A fitted model's guesses for real and hypothetical materials (not first-principles results).

compound & space group & system & method & remark & result \\
\hline
tetragonal CaBe4CN2 & P4/mmm & - & ML-HSE06 & - & electronic part of the relative permittivity (ε_el) 5.45 \\
Ge–As–Te–Se glass (3 at.% Ge, 5 at.% As, 11 at.% Te and 81 at.% Se) & - & - & ML-r²SCAN+rVV10 & a learned potential made the glass & tensile modulus 13.1 GPa \\
orthorhombic Th3Be2Si8Hg2C10 & Cmmm & - & ML-r2SCAN & - & bulk modulus B 146 GPa \\
orthorhombic SiSnS3 & Pnma & Al on the Sn site & ML-HSE06 & further charges may be stable & acceptor level (0/−1) above E_v 1.60 eV \\
amorphous Ta50Si33La17 oxide & - & - & ML-HSE06 & a learned potential made the glass & estimated band gap (tail states included) 5.03 eV \\
amorphous Hf42Ta40Al10Zr8 oxide & - & - & ML-r2SCAN & a learned potential made the glass & static dielectric constant 17.9 \\
InAs1−xPx (x = 0.6875)/InxAl1−xAs (x = 0.5625) heterostructure, (001) orientation, at the in-plane lattice constant of InP & - & - & ML-HSE06 + spin-orbit coupling & this method failed a lab check & valence band lineup (first layer measured from the second layer) -0.02 eV \\
tetragonal Ba9Sc6Si13 & P4/mmm & - & ML-r2SCAN & - & estimated band gap 0.00 eV \\
orthorhombic Ca2Sn & Pnma & tin–calcium anti-site defect pair, charge: 0 & ML-r2SCAN & - & formation energy of a pair of neighbouring anti-site defects 4.01 eV \\
GaAs1−xSbx (x = 0.6875)/In0.625Ga0.375As0.8125P0.1875 heterostructure, (001) orientation, at the in-plane lattice constant of InP & - & - & ML-HSE06 + spin-orbit coupling & this method failed a lab check & conduction band lineup (second layer measured from the first layer) -0.54 eV \\
monoclinic Pb3P2O8 & C2 & - & ML-HSE06 & - & electronic part of the relative permittivity (ε_el) 3.74 \\
monoclinic Ba6NaLi2In9 & C2/m & - & ML-PBEsol & - & estimated band gap 0.00 eV \\
rhombohedral BaMg(CO3)2 & R-3 & Te on the O site & ML-r²SCAN with HSE06 band edges & further charges may be stable & acceptor level (0/−1) above E_v 4.85 eV \\
CsLi2Sb & P-3m1 & (0001) surface & ML-r2SCAN & - & surface formation energy 0.15 J m⁻² \\
YFeAl3 & Pnma & (100) surface & ML-r2SCAN & - & E_vac − E_F 3.97 eV \\
NaInS2(10-14)/PbSe(100) interface & - & - & ML-r²SCAN+rVV10 with HSE06 band edges & - & valence band lineup (film measured from the substrate) -1.73 eV \\
glassy Mo–Ni–Ga (68 at.% Mo, 28 at.% Ni and 4 at.% Ga) & - & - & ML-r2SCAN & a learned potential made the glass & formation energy relative to the pure elements 0.20 eV/atom \\
rhombohedral Nb2VC2 & R-3m & - & ML-r2SCAN & - & ρ(300 K) 20.1 micro-ohm cm \\
triclinic Y4Hg3O8 & P-1 & - & ML-r²SCAN+U & without LO-TO splitting & highest Γ-point phonon frequency 650 cm^-1 \\
tetragonal InLa3O6 & I422 & - & ML-GW (G0W0 from HSE06) & - & estimated band gap 4.96 eV \\
orthorhombic Ba5Sb4 & Cmce & O on the Sb site & ML-DD-RSH-CAM & further charges may be stable & acceptor level (0/−1) above E_v 0.41 eV \\
YBSiOx glass (Y:B:Si = 49:31:20) & - & - & ML-r2SCAN & a learned potential made the glass & static dielectric constant 11.1 \\
orthorhombic YRh4Si2 (210) surface & Pnma & - & ML-RPBE & - & RPBE adsorption energy of S -1.91 eV \\
aluminum yttrium oxide glass (Y/(Al+Y) = 0.48) & - & - & ML-r²SCAN with HSE06's shift & a learned potential made the glass; this method failed a lab check & estimated E_Tauc 5.67 eV \\